Values estimated by a neural network for known or invented materials

We ran ML-r²SCAN shifted to the HSE06 gap on GaN2Sc (I-42d, tetragonal) and found that its optical absorption edge at 1 μm⁻¹ (direct transitions only) is 4.11 eV. When DyF7Mn (P21/c, monoclinic) is calculated with ML-r²SCAN+U shifted to the HSE06 gap, the optical absorption edge at 1 μm⁻¹ (direct transitions only) is 5.21 eV. We ran ML-r²SCAN+rVV10 shifted to the HSE06 gap on Ag3Cs3HgP4 (R-3m, rhombohedral) and found that its optical absorption edge at 1 μm⁻¹ (direct transitions only) is 2.01 eV. When CaCl5LiNa2 (Cmc21, orthorhombic) is calculated with ML-r²SCAN+rVV10 shifted to the HSE06 gap, the optical absorption edge at 1 μm⁻¹ (direct transitions only) is 6.85 eV. When ZnGa(CN2)N (P3m1) is calculated with ML-r²SCAN shifted to the HSE06 gap + spin-orbit coupling, the optical absorption edge at 1 μm⁻¹ (direct transitions only) is 3.93 eV. When Cr4Cu3Fe4O19 (Pc, monoclinic) is calculated with ML-r²SCAN+U shifted to the HSE06 gap, the optical absorption edge at 1 μm⁻¹ (direct transitions only) is 1.67 eV. We ran ML-r²SCAN+rVV10 shifted to the HSE06 gap on H3KSe (Pmc21, orthorhombic) and found that its optical absorption edge at 1 μm⁻¹ (direct transitions only) is 4.43 eV. We ran ML-r²SCAN shifted to the HSE06 gap on Mo5O16Rb2 (C2/c, monoclinic) and found that its optical absorption edge at 1 μm⁻¹ (direct transitions only) is 4.29 eV. When EuZnAl5O10 (P21/c) is calculated with ML-r²SCAN shifted to the HSE06 gap, the optical absorption edge at 1 μm⁻¹ (direct transitions only) is 3.19 eV. We ran ML-r²SCAN+rVV10 shifted to the HSE06 gap on Cd3H10PtPb3N2F4 (P23) and found that its optical absorption edge at 1 μm⁻¹ (direct transitions only) is 3.29 eV. We ran ML-r²SCAN+rVV10 shifted to the HSE06 gap on KTlCdCl6 (P1) and found that its optical absorption edge at 1 μm⁻¹ (direct transitions only) is 3.67 eV. When NiO4Pd (C2, monoclinic) is calculated with ML-r²SCAN shifted to the HSE06 gap, the optical absorption edge at 1 μm⁻¹ (direct transitions only) is 2.32 eV. We ran ML-r²SCAN+rVV10 shifted to the HSE06 gap on Cl4HNa5 (I4/mmm, tetragonal) and found that its optical absorption edge at 1 μm⁻¹ (direct transitions only) is 5.76 eV. We ran ML-r²SCAN shifted to the HSE06 gap on Lu9O16Sc3 (Cmc21, orthorhombic) and found that its optical absorption edge at 1 μm⁻¹ (direct transitions only) is 1.47 eV. When Ba5Ni4O21Y8 (I4/m, tetragonal) is calculated with ML-r²SCAN+U shifted to the HSE06 gap, the optical absorption edge at 1 μm⁻¹ (direct transitions only) is 4.46 eV. When Cr3O22Ta3V4W (P1, triclinic) is calculated with ML-r²SCAN+U shifted to the HSE06 gap, the optical absorption edge at 1 μm⁻¹ (direct transitions only) is 2.02 eV.